Neural-network predictions (not first-principles results):

crystal & space group & theory & result \\
\hline
VGa$_4$Rh$_5$ & Pmmm & ML-r²SCAN & plasma frequency 3.2 eV \\
ScNiAl$_2$ & Cmcm & ML-r²SCAN & plasma frequency 4.0 eV \\
Ti$_3$Pd & Cmcm & ML-r²SCAN & plasma frequency 2.2 eV \\
HfPd$_6$Au$_2$ & C2/m & ML-r²SCAN & plasma frequency 4.0 eV \\
Y$_2$Zn$_2$Sn$_3$ & Cmcm & ML-r²SCAN & plasma frequency 2.7 eV \\
AgNi5 & P6/mmm & ML-r²SCAN & plasma frequency 5.7 eV \\
MnAu$_3$ & P4/mmm & ML-r²SCAN & plasma frequency 6.0 eV \\
Nb$_4$NiC$_2$ & P$\bar{1}$ & ML-r²SCAN, from the Fermi surface & mean plasma frequency 2.7 eV \\
LaY7MnNi7As4 & P4mm & ML-r²SCAN & plasma frequency 2.2 eV \\
Rh$_5$Sc$_4$Pt$_4$ & I4/m & ML-r²SCAN & plasma frequency 2.9 eV \\
U$_4$BiSbSe$_2$ & P2/m & ML-r²SCAN+rVV10 & plasma frequency 2.0 eV \\
FeSi$_2$Pt & P4/mmm & ML-r²SCAN & plasma frequency 4.6 eV \\
YRh & Pm$\bar{3}$m & ML-r²SCAN & plasma frequency 4.6 eV \\
V4GeSi7 & P-43m & ML-r²SCAN, from the Fermi surface & mean plasma frequency 2.5 eV \\
BaPd2Si2 & Cmcm & ML-r²SCAN & plasma frequency 3.3 eV \\
Sr3Sc3Ga5Ag3Pt14 & P3m1 & ML-r²SCAN & plasma frequency 3.6 eV \\
Ca$_2$Mg$_6$Ga$_3$Cu$_{12}$Re & I4mm & ML-r²SCAN & plasma frequency 4.1 eV \\
ScMg12Sn6 & R-3 & ML-r²SCAN & plasma frequency 3.0 eV \\
Ag$_4$Al$_5$Zn & P4/mmm & ML-r²SCAN & plasma frequency 7.0 eV \\
Nb6FeGa2 & P-62m & ML-r²SCAN & plasma frequency 3.4 eV \\
Y$_3$CoCu & P2$_1$/m & ML-r²SCAN & plasma frequency 1.8 eV \\
Hf3Mo2Ag & P4/mmm & ML-r²SCAN & plasma frequency 4.7 eV \\
Co$_2$NbSe$_6$ & C2/m & ML-r²SCAN+rVV10 & plasma frequency 2.1 eV \\
Al$_6$Pd$_8$Pt$_{16}$Se$_3$ & P2$_1$/m & ML-r²SCAN & plasma frequency 2.8 eV \\
LaAu2GeSi & I4mm & ML-r²SCAN & plasma frequency 4.9 eV \\
Nd$_4$RuAl & F$\bar{4}$3m & ML-r²SCAN & plasma frequency 1.4 eV \\
ScZr$_3$N$_4$ & R$\bar{3}$m & ML-r²SCAN, from the Fermi surface & mean plasma frequency 6.9 eV \\
Ba$_5$Zn$_5$InPd$_6$ & Ibam & ML-r²SCAN & plasma frequency 2.8 eV \\
NiPt$_4$Cu$_7$ & P$\bar{3}$m1 & ML-r²SCAN & plasma frequency 6.0 eV \\
MgMn$_6$Al$_6$ & Imm2 & ML-r²SCAN & plasma frequency 1.8 eV \\
Nb$_{13}$Si$_3$ & Pmm2 & ML-r²SCAN & plasma frequency 2.8 eV \\
Sc$_4$Zn$_2$Al$_5$ & P2/m & ML-r²SCAN & plasma frequency 3.9 eV \\